Surrogate-model predictions for real and hypothetical materials (not first-principles results):

crystal	functional	remark	formation energy [eV/atom]
non-crystalline WNaBOx (W:Na:B = 74:16:10)	ML-r2SCAN+rVV10	a learned potential made the glass	-2.27